compound, method, remark, result
"V(110) (Im-3m) deposited on SrTiO3(110) (Pm-3m), fit 4", ML-r2SCAN+rVV10 with HSE06 band edges, this method failed a lab check, φ_Bn 0.05 eV
"amorphous iridium-germanium-selenium (31 at.% Ir, 13 at.% Ge and 56 at.% Se)", ML-r2SCAN+rVV10, a learned potential made the glass, E_form -0.40 eV atom⁻¹